Every entry in this file is a machine-learned estimate of what the listed functional would return, not a calculated or measured result. Some random noise has been added.

Note that the estimated DFT-r2SCAN work of separation (relaxed, with the impurity staying on whichever surface gives the lower energy) for Ti(0001) on Ti-terminated Ti5Si3(10-11) (Mn5Si3 type) with F impurities at 1.6e14 cm⁻² between them (remark: not checked against measurements) is 3.2 J m⁻².
According to estimated DFT-r2SCAN, the relaxed separation energy per unit area for Ag(111) on CoSi2(111) (fluorite type) with 5.9 atoms/nm² of Si where the two meet (remark: not checked against measurements) equals 1.9 J m⁻².
[estimated DFT-r2SCAN] The work of adhesion (energy per area to part the interface into relaxed surfaces, leaving the impurity where the energy is lower) for an interface holding 4.9e14 atoms/cm² of B between Au(111) and HfN(110) (rock salt type) (remark: not checked against measurements) is 2.9 J m⁻².
Modelling Tl(0001) bonded to PtCoO2(11-20) (delafossite type) with 6.9e14 atoms/cm² of Cl in between (remark: this method has passed no lab check, and failed one on pairs that react) with estimated r2SCAN+rVV10, one finds that the impurity-modified work of separation is 0.99 J m⁻².
Entry for Ag(111) deposited over 14.2 atoms/nm² of Ti on Mo-terminated Mo2B(001) (CuAl2 type) (remark: this method has passed no lab check, and failed one on pairs that react): estimated r2SCAN+rVV10 relaxed film-substrate work of separation = 3.5 J m⁻².
The film-substrate work of separation (including relaxation, with the impurity remaining on the surface where it is more stable) for an overlayer of Ag(111) on ZrO2(001) (tetragonal zirconia structure) with F at an areal density of 9.3 nm^-2 at the buried interface (remark: not checked against measurements), according to estimated DFT-r2SCAN, is 1.1 J m⁻².
For a system consisting of La(111) on TiN(001) (rock salt type) with B at 2/3 monolayer coverage trapped beneath the film (remark: this method has passed no lab check, and failed one on pairs that react), the estimated r2SCAN+rVV10 work of adhesion (energy per area to part the interface into relaxed surfaces, leaving the impurity where the energy is lower) is 1.9 J m⁻².
For the NiAl(110)-on-NiSi(111) (MnP type) interface carrying B at an areal density of 3.5 nm^-2 (remark: this method has passed no lab check, and failed one on pairs that react), the relaxed separation work at the estimated r2SCAN+rVV10 level of theory is 3.1 J m⁻².
With estimated DFT-r2SCAN, the work of separation (relaxed, with the impurity staying on whichever surface gives the lower energy) for the Au(111)/NbSi2(11-21) (C40 type) junction incorporating 1.2e15 atoms/cm² of B (remark: not checked against measurements) is about 1.3 J m⁻².
